{"formula": "AcCeTl2S4", "sg": "P2/m", "xc": "ML-G0W0 with spin-orbit coupling", "predicted bandgap [eV]": 2.35}
{"formula": "rhombohedral germanium telluride (11-20) covered by potassium hexachloroplatinate (111)", "xc": "ML-r2SCAN+rVV10 with HSE06 band edges", "valence band step from GeTe to K2PtCl6 [eV]": -2.44}
{"formula": "rhenium(0001)/tin dioxide (101) interface", "xc": "ML-r2SCAN+rVV10 with HSE06 band edges", "electron barrier height [eV]": -0.03}
{"formula": "calcium telluride (100) with an osmium diphosphide (101) overlayer", "xc": "ML-r2SCAN+rVV10", "remark": "this method failed a lab check", "separation work [J m-2]": 0.98}